Estimates, from a fitted model

# ML-estimated static permittivity; ML-estimated bulk modulus [gigapascals]
Rb2Ca2Pb3F18 is 6.8 24.2
GdTiNbO6 is 31.4 152
BaLi2Nb2O7 is 51 103
SrBa2SO6 is 14.2 87
Si3(YO3)4 is 9.3 141
BaAl2As2O7 is 7.3 52
Sn2OI2 is 21.5 19.0
Pbcn GaTiSbO6 is 23.8 205